At the ML-r²SCAN+rVV10 level, amorphous Si₀.₆₅Mg₀.₂₂K₀.₁₃O₁.₅₈₅ (remark: a learned potential made the glass) shows an energy of formation of -2.94 eV per atom.
At the ML-r2SCAN level, the Co₂Ni₂AuSi₆(201) surface [No. 35] shows an Ead of H using r²SCAN of -0.58 eV.